We used a machine-learned model to estimate what the named method would give for every value below; these are not calculations or measurements. Some random noise has been added.

Checked the surrogate HSE06 neutral-state binding energy for a single Pd atom replacing B as a nearest neighbour of an extra Nb atom between lattice sites in BN (F-43m) and got 2.80 eV.
For a vacancy on the In sublattice in the first coordination shell of the Au_i defect in In0.5Ga0.5As, with In and Ga in alternate (001) planes (the real alloy is mostly random), we find the surrogate HSE06 binding energy (separated minus paired, all defects neutral) to be 2.9 eV.
Method: surrogate HSE06; property: binding energy (energy released when two neutral defects form a neutral pair); structure: Ni at an interstitial site next to P at a site normally held by O in fluorite CeO2; value: about 3.0 eV.
In the case of HfSiO4 with an extra Cl atom between lattice sites sitting right next to an extra Ru atom between lattice sites, the pair binding energy (neutral charge states, negative if unbound) from surrogate HSE06 is about 5.1 eV.
